crystal, symmetry, system, method, phonon frequency below which 50% of the heat is carried [1/cm]
CrSr2O4, "P21/c, monoclinic", at 300 K, ML-r2SCAN+U, 51